These notes report only estimates from a machine-learned model of what the named methods would give, not calculations or measurements. Some random noise has been added.

For a system consisting of the cobalt interstitial at an interface site in the HfOs/Si(110) stack (remark: an idealized interface), the ML-estimated DFT (r2SCAN) best-site segregation energy (interface minus semiconductor interior) is -2.5 eV.
Here the interfacial segregation energy for the niobium interstitial placed at the a-ZrO$_{1.71}$N$_{0.19}$-on-SiGe$_3$(001) interface (remark: an idealized interface; a learned potential made the glass) is given by ML-estimated DFT (r2SCAN) as about -3.6 eV.
With ML-estimated DFT (r2SCAN), the interface segregation energy for a substitutional nitrogen atom at the interface between a-Sc$_{0.8}$Y$_{0.2}$O$_{1.5}$ and Si(001) (remark: an idealized interface; a learned potential made the glass) is -1.59 eV.
With exchange and correlation described by ML-estimated DFT (r2SCAN), the interface segregation energy for one sulfur atom in an interstitial position at the interface of Si(110) with an overlayer of Y (hcp) (remark: an idealized interface) is about -3.9 eV.
